Learned estimates of DFT results for materials that may not exist (not simulated directly).

With ML-r2SCAN+rVV10, we obtain for the (100) surface plane of PaO(AlO3) (P-1) an ionization potential of 7.13 eV.

With ML-r²SCAN, we obtain for CuAl3As2Te2 (P-4m2) a shear modulus of 34.1 GPa.

With ML-GW (G0W0 from r2SCAN), we obtain for double perovskite Sr2SmNbO6 (remark: 4f levels left out) an estimated band gap of 5.33 eV.

With ML-HSE06 + spin-orbit coupling, we obtain for the In0.25Al0.25Ga0.5Sb–InxAl1−xSb (x = 0.6875) heterointerface on In0.25Al0.75Sb(001) (remark: this method failed a lab check) a VBO (In0.25Al0.25Ga0.5Sb − In0.6875Al0.3125Sb) of -0.06 eV.

With ML-r²SCAN, we obtain for Er3Ga5GeO14 (P3) (remark: without LO-TO splitting) a maximum zone-center phonon frequency (no LO-TO splitting) of 807 cm^-1.

With ML-r2SCAN+rVV10, we obtain for B0.81Sr0.11Mg0.08O1.41 glass (remark: a learned potential made the glass) a formation energy per atom (E_form) of -2.69 eV per atom.

Calculations on the ML WSSe (S side down)/RhTe2 interface with ML-r2SCAN+rVV10 with HSE06 band edges (remark: this method failed a lab check) yield an n-SBH of 0.88 eV.

With ML-r²SCAN, we obtain for the (001) surface of SrAgSeF (P4/nmm) (from the bulk band edges) an ionization potential of 5.38 eV.

Calculations on the hexagonal Ru(0001)/rhombohedral AlF3(10-11) interface, coincidence cell 2 with ML-r2SCAN+rVV10 (remark: this method failed a lab check) yield an interface separation energy of 0.73 J m⁻².

Calculations on CaVP4O12 (C2/c) with ML-r2SCAN+U yield an effective hole mass of 28.6 m_e.

With ML-r2SCAN with HSE06's shift, we obtain for Se0.84Sb0.09S0.07 glass (remark: a learned potential made the glass; this method failed a lab check) an estimated optical band gap (Tauc) of 1.37 eV.

Calculations on CuZn(110) deposited on KCl(110) with ML-r2SCAN+rVV10 with HSE06 band edges yield an n-SBH of 2.99 eV.

With an ML model of the study of adsorption in HSE06+D4 (starting from r2SCAN's structures), we obtain for the (101) surface of YNbCo2Sb2 (P-4m2) a HSE06+D4 adsorption energy of sulfur of -3.01 eV.

Calculations on the Ba0.5Ca0.5Sn0.5Ti0.5O3–SrSnxTi1−xO3 (x = 0.5) heterointerface on AgNbO3(001) with an ML model of a dielectric-dependent hybrid + spin-orbit coupling (remark: this method failed a lab check) yield a VBO (Ba0.5Ca0.5Sn0.5Ti0.5O3 − SrSn0.5Ti0.5O3) of -0.04 eV.

Calculations on BaPd2As (I4_1/amd) with ML-r2SCAN+rVV10 yield a shear modulus of 20.4 GPa.

With ML-r2SCAN with HSE06 band edges, we obtain for a N atom occupying a Te lattice site in Ba2SrTeO6 (R-3) (in the growth that favours it most) (remark: further charges may be stable) a ΔHf (EF = E_VBM + Eg/2) of 5.19 eV.